Estimated by a model fitted to DFT

Crystal, Method, Remark, Work of separation [J/m²]
P63/mmc Zr(0001) on P6/mmm LaGa2(10-12), ML-r²SCAN+rVV10, -, 2.61
MgTe(10-10) (P6₃mc)/Si(100) (Fd-3m) interface, ML-r²SCAN+rVV10, -, 0.94
Cd(0001)/caesium chloride-type RuSi(110), ML-r²SCAN+rVV10, "this method has passed no lab check, and failed one on pairs that react", 1.56
Pm-3m HfRu(111) on R-3m NaHoS2(0001), ML-r²SCAN+rVV10, this method failed a lab check: work of separation, 1.64
Pm-3m NdZn(110) on P63/mmc Cr2AlC(0001), ML-r²SCAN+rVV10, -, 3.4
Rb₂SnCl₆(100) (Fm-3m)/SrO(100) (Fm-3m) interface, ML-r²SCAN+rVV10, -, 0.24
W₂B(001) (I4/mcm)/CuS₂(110) (Pa-3) interface, ML-r²SCAN+rVV10, -, 4.21
ZrRh₃(110) (Pm-3m)/YGe(001) (Cmcm) interface, ML-r²SCAN+rVV10, -, 3.87
Pd₂Ge(11-21) (P-62m)/Ag₃Sn(021) (Pmmn) interface, ML-r²SCAN+rVV10, -, 2.05
TaGe₂(10-11) (P6₂22)/Ca₂PI(0001) (R-3m) interface, ML-r²SCAN+rVV10, this method failed a lab check: work of separation, 0.31
LaRu₂(100) (Fd-3m)/BaZnO₂(01-12) (P3₁21) interface, ML-r²SCAN+rVV10, this method failed a lab check: work of separation, 1.65
HoMg(110) (Pm-3m)/Mo(110) (Im-3m) interface, ML-r²SCAN+rVV10, -, 3.12
Ibam Ti6Ge5(110) on P63/mmc AuSn(10-11), ML-r²SCAN+rVV10, -, 2.18
P4/mmm FeNi(100) on Cmcm BaZnOS(110), ML-r²SCAN+rVV10, this method failed a lab check: work of separation, 1.92
Pa-3 MgTe2(110) on Pnma P2O5(100), ML-r²SCAN+rVV10, -, 0.57
Th(100) (Fm-3m)/ScRh₃(100) (Pm-3m) interface, ML-r²SCAN+rVV10, -, 4.81